Estimated by a model fitted to DFT

| formula | symmetry | case | theory | remark | result |
|---|---|---|---|---|---|
| YF3 | - | Zr atom at an interstitial site in the +4 charge state, orthorhombic | surrogate r2SCAN | - | energy barrier for diffusion (excluding formation) 2.29 eV |
| wurtzite GaN | - | single Fe interstitial directly beside Mo at a site normally held by Ga | ML-HSE06 | shallow levels aren't counted | transition level for +1/0 relative to the VBM 2.73 eV |
| InGaZnO4 | P2/m | one Si atom in place of a host Ga atom with the Nb_Zn substitutional defect as its nearest neighbour, an ordered alloy | ML-predicted HSE06 | - | pair binding energy for a Fermi level at the valence band's top -0.7 eV |
| molybdenite (MoS2) | P63/mmc | Sc on the Mo site beside Hf on the Mo site | ML-HSE06 | - | energy gain upon Hf_Mo(0) + Sc_Mo(-1) → Hf_Mo–Sc_Mo(-1) 0.22 eV |
| zinc-blende GaAs | - | Ag_Ga-S_As complex | estimated HSE06 | - | binding energy associated with Ag_Ga(-1) + S_As(+1) → Ag_Ga–S_As(0) 0.78 eV |
| α-Al2O3 | - | first-neighbour pair formed by an interstitial Cu atom and an extra Mn atom between lattice sites | estimated HSE06 | shallow levels aren't counted | E(0/-1) − E_VBM 7.52 eV |
| WS2 | - | In in interstitial configuration in the +3 charge state, bulk 2H | ML-predicted HSE06 | - | diffusion barrier 1.29 eV |
| 4H-SiC | - | single O interstitial in the first coordination shell of one Ti atom in place of a host C atom | ML-estimated HSE06 | - | binding energy for E_F pinned at the conduction band's bottom 1.05 eV |
| monoclinic ZrO2 | - | +1 state of interstitially diffusing Sc | ML-estimated r2SCAN | - | activation energy for migration 2.3 eV |
| zinc-blende SiGe | - | pair made of an interstitial vanadium atom and a nitrogen atom occupying a germanium lattice site, atomically ordered alloy | ML-estimated HSE06 | - | binding energy of the complex for N_Ge× + vanadium_i• ⇌ (N_Ge-vanadium_i)• (energy released on pairing) 1.53 eV |
| diamond | - | iron atom at an interstitial site beside substitutional arsenic on the carbon sublattice | ML-estimated HSE06 | - | fixed-charge binding energy (q = +1) 0.35 eV |
| α-quartz SiO2 | - | Ba on Si's site next to N on O's site | ML-predicted HSE06 | - | pair binding energy at total charge -2 0.28 eV |
| wurtzite AlN | P63mc | Mg_Al-C_i pair | ML-predicted HSE06 | shallow levels aren't counted | transition level above valence band (0/-1) 2.96 eV |
| hexagonal BN | - | Ba_B-H_i pair | ML-HSE06 | - | fixed-charge binding energy (q = +1) 2.47 eV |
| beta-Ga2O3 | C2/m | Lu substituting for Ga and La on the Ga sublattice side by side | ML-predicted HSE06 | - | Fermi-level-dependent binding energy at the conduction band's bottom 0.05 eV |
| BeO | P63mc | interstitial niobium diffusion, wurtzite, charge +2 | surrogate HSE06 | - | migration barrier 1.72 eV |
| monoclinic HfO2 | P21/c | Ag on Hf's site next to W on Hf's site | estimated HSE06 | shallow levels aren't counted | thermodynamic charge transition level (-2/-3) from the valence band 4.24 eV |
| HfZrO4 | Pc | Sr-on-Hf substitution and one Mn atom in place of a host Zr atom side by side, an ordered alloy | ML-HSE06 | - | energy released by the reaction Mn_Zr(0) + Sr_Hf(-2) → Mn_Zr–Sr_Hf(-2) 0.31 eV |
| wurtzite ZnO | - | substitutional Hf on the Zn sublattice beside an As_O substitution | ML-estimated HSE06 | shallow levels aren't counted | charge transition level (+2/+1) below the conduction band minimum 1.97 eV |
| silicon | - | Pt occupying one Si site adjacent to O substituting for Si | ML-HSE06 | shallow levels aren't counted | ε(-1/-2) above the valence band maximum 1.13 eV |
| CoSi2 | - | Sc_Co + V_Co complex, fluorite-type | ML-predicted r2SCAN | - | long-range migration barrier 2.73 eV |
| zinc-blende GaSb | - | Sr_Ga-K_i complex | ML-HSE06 | - | binding energy at E_F = the conduction band's bottom 0.37 eV |
| zinc-blende InP | - | diffusing Ga interstitials in the -1 charge state | ML-estimated r2SCAN | - | migration energy 1.04 eV |
| CuAu-I ordered InGaAs2 | P-4m2 | complex of the Si-on-Ga substitution and Zr substituting for Ga at nearest-neighbour separation, an ordered alloy | estimated HSE06 | - | neutral binding energy -0.25 eV |